Learned estimates of DFT results:

Q: What does ML-r²SCAN give for K₂MnH₂Br₄ (P2/c)?
A: The shear modulus of elasticity is 7.2 GPa.

Q: What does ML-r2SCAN+rVV10 give for non-crystalline Zn₀.₄₁Hf₀.₃₉W₀.₂O₁.₇₉ (remark: a learned potential made the glass)?
A: The dens. is 7.41 g/cc.

Q: What does ML-r2SCAN on a learned potential's paths give for diffusion of interstitial Na in Na₂Ba(NO₃)₄ (P2₁/c) (ion charge: 1, path: the easiest)?
A: The activation energy for migration is 0.44 eV.

Q: What does ML-r²SCAN give for Zr₃VN₄(001) surface (I4/mmm)?
A: The E_surf is 1.50 J m⁻².